Estimates, from a fitted model

For each compound: ML-estimated band-gap energy [eV]; ML-estimated Debye temperature [K]
KH3(SO3)2: 6.60 278
CoAgSe2: 0.42 207
Mg2ZnTe3: 2.96 202
Sm0.06Gd0.94N: 1.34 426
Co0.9Ni0.1TiSe3 (R-3): 0.12 259
Mg0.95Ca0.05S: 5.08 523
Cs0.9K0.1VO3: 2.94 233
CsMn0.4W1.6O6: 2.52 260
PbPO2I: 3.02 184
EuIn2Cl8: 3.43 170
LiCu3ScS4: 2.07 320
Li2MoSeO6: 4.09 339
cubic GaAs0.58P0.42 (F-43m): 1.92 375
Mn0.97Zn0.03Sb2S4: 1.25 192
TlAgS2: 1.31 169
Ni2.95Co0.05YPO7: 3.67 527
Eu7CuAsO10: 1.49 332
Cs2Pb3(SbS5)2: 1.89 158
Mg2Ga2Se2Te3: 1.95 201
Ir0.5695C0.1005S2: 1.81 282
La0.91PGa0.09: 0.59 306
In3Te3As: 0.73 172
Ba3LaV3O12: 3.38 320
EuYbLiSe3: 1.89 224
Na0.92K0.08AsSe2: 1.86 184
orthorhombic Y0.8Sm0.2YbO3 (Pnma): 4.24 433
Pb3CoNb2O9: 2.26 327
NdMg3As3: 0.96 327
LaAlSe2O: 2.61 270
Sn0.05TePb0.95: 0.25 171
Cr2SiH2O6: 3.48 664
Al1.43Ga0.57O3: 7.17 816